ML estimates for real and hypothetical materials (not calculations).

When CaRhAg (#74) is calculated with ML-DFT (r2SCAN), the cohesive energy with spin-orbit coupling is 3.8 eV/atom. When FeCo₃Be₄ (#123) is calculated with ML-DFT (r2SCAN), the cohesive energy with spin-orbit coupling is 4.4 eV/atom. We ran ML-DFT (r2SCAN) on Ta₂Pt (#69) and found that its cohesive energy with spin-orbit coupling is 7.2 eV/atom. We ran ML-r2SCAN+rVV10 on NaAg₂TcBr₈ (#10) and found that its cohesive energy with spin-orbit coupling is 2.7 eV/atom. When HfAu2Pd4Sb4 (I-42m) is calculated with ML-DFT (r2SCAN), the cohesive energy with spin-orbit coupling is 4.0 eV/atom. When Ti₄AsC₂Bi (#187) is calculated with ML-DFT (r2SCAN), the cohesive energy with spin-orbit coupling is 5.6 eV/atom. We ran ML-DFT (r2SCAN) on Au₈ScGa₂ (#2) and found that its cohesive energy with spin-orbit coupling is 3.8 eV/atom. When Sr₃Be₈Po₂Te₁₂Au₆ (#141) is calculated with ML-r2SCAN+rVV10, the cohesive energy with spin-orbit coupling is 3.4 eV/atom. When CsNi₂P₂ (#12) is calculated with ML-DFT (r2SCAN), the cohesive energy with spin-orbit coupling is 3.9 eV/atom. When FePt₅Ir₆ (#71) is calculated with ML-DFT (r2SCAN), the cohesive energy with spin-orbit coupling is 5.8 eV/atom. When RbZr2S3 (P-3m1) is calculated with ML-DFT (r2SCAN), the cohesive energy with spin-orbit coupling is 5.2 eV/atom. We ran ML-DFT (r2SCAN) on La₂Pd₂In (#15) and found that its cohesive energy with spin-orbit coupling is 4.5 eV/atom. We ran ML-r2SCAN+rVV10 on Bi₃AlS₆ (#1) and found that its cohesive energy with spin-orbit coupling is 3.3 eV/atom. We ran ML-DFT (r2SCAN) on SrNiIO₆ (#5) and found that its cohesive energy with spin-orbit coupling is 4.1 eV/atom. When TiNbSnGe (P4mm) is calculated with ML-DFT (r2SCAN), the cohesive energy with spin-orbit coupling is 4.8 eV/atom. We ran ML-DFT (r2SCAN) on Y₇SnN₇ (#160) and found that its cohesive energy with spin-orbit coupling is 6.1 eV/atom.